Estimated by a model fitted to DFT

cubic SrPd2 (111)/trigonal CaMg2Sb2 (0001) | surrogate r²SCAN+rVV10 (remark: this method failed a lab check: work of separation) | separation work 1.37 J m-2
hexagonal Mg (10-10)/tetragonal Ta2Si (101) | surrogate r²SCAN+rVV10 | separation work 2.35 J m-2
R-3m PdCoO2(0001) on Pm-3n Nb3Pt(111) | surrogate r²SCAN+rVV10 | separation work 5.18 J m-2
Pm-3m CoAl(110) on Pnma CaSnO3(100) | surrogate r²SCAN+rVV10 (remark: this method failed a lab check: work of separation) | separation work 2.44 J m-2